{"formula": "cesium protactinium sulfide (Cs2PaS3)", "sg": "#12", "case": "(31-1)-oriented surface", "xc": "ML-DFT-r2SCAN", "specific surface energy [J/m²]": 0.31}
{"formula": "thallium niobium oxide (Tl2Nb4O11)", "sg": "#87", "xc": "ML-DFT-r2SCAN", "modulus of rigidity [GPa]": 35.2}